ML estimates for materials that may not exist (not simulated directly):

compound	space group	system	method	remark	transition level above valence band (+1/0) [eV]
Y7LaO12	C2/c	point defect O(i)	ML-HSE06 hybrid DFT	further charges may be stable	0.59
Pb2InBi3Se8	C2/m	point defect Vac(Se)	ML-r2SCAN+rVV10 with HSE06 band edges	further charges may be stable	0.83
ZnHg2MgSe4	I-4	point defect Al(Mg)	ML-r2SCAN+rVV10 with HSE06 band edges	further charges may be stable	1.32
GaGeSiP	R3m	point defect Vac(Si)	ML-HSE06 hybrid DFT	further charges may be stable	0.11
double perovskite WMgSr2O6	I4/m	point defect Al(Mg)	ML-r2SCAN with HSE06 band edges	further charges may be stable	3.94
Mg6SeS5	C2/m	point defect N(S)	ML-r2SCAN with HSE06 band edges	further charges may be stable	0.40
Nb4SnBa6O18	R-3m	point defect Nd(Ba)	ML-r2SCAN with HSE06 band edges	further charges may be stable; 4f levels left out	4.03
HoSe3	P-421m	point defect Vac(Se)	ML-DD-RSH-CAM	further charges may be stable; 4f levels left out	0.33
MoMgN2	P63/mmc	point defect Re(Mo)	ML-r2SCAN with HSE06 band edges	further charges may be stable	1.06
ordered Sn0.875Ge0.125O2	Immm	point defect S(O)	ML-HSE06 hybrid DFT	further charges may be stable	1.04
tetragonal spinel TiZn2O4	-	point defect C(Zn)	ML-r2SCAN with HSE06 band edges	further charges may be stable	3.44
Ga2Al3La3O12	C2	point defect Zr(La)	ML-HSE06 hybrid DFT	further charges may be stable	4.86
Bi3HgGa3S10	P3	point defect Bi(Ga)	ML-HSE06 hybrid DFT	further charges may be stable	0.71
chalcopyrite BeSiP2	-	point defect P(Si)	ML-HSE06 hybrid DFT	further charges may be stable	1.72
Zn4V2O9	P21	interstitial H	ML-r2SCAN with HSE06 band edges	further charges may be stable	2.85
alarsite (AlAsO4)	-	point defect F(O)	ML-r2SCAN with HSE06 band edges	further charges may be stable	3.50
orthorhombic perovskite ScYO3	-	point defect Eu(Y)	ML-HSE06 hybrid DFT	further charges may be stable	0.76
Y2(CN2)3	R-3c	Zr on Y's site	ML-r2SCAN with HSE06 band edges	further charges may be stable	3.89
MgPdF6	R-3	F vacancy	ML-HSE06 hybrid DFT	further charges may be stable	1.27
TbCuS2	P21/c	Dy on Cu's site	ML-r2SCAN with HSE06 band edges	further charges may be stable; 4f levels left out	2.04
BaTi2O5	Pnma	Ta on Ti's site	ML-HSE06 hybrid DFT	further charges may be stable	4.12
Mg2Si2AsP3	C2	Al on Mg's site	ML-r2SCAN with HSE06 band edges	further charges may be stable	1.88
CdAgSeAt	Pmma	point defect Li(i)	ML-HSE06 hybrid DFT	further charges may be stable	1.43
AgLaCaTe3	P21/m	point defect Br(Te)	ML-HSE06 hybrid DFT	further charges may be stable	1.18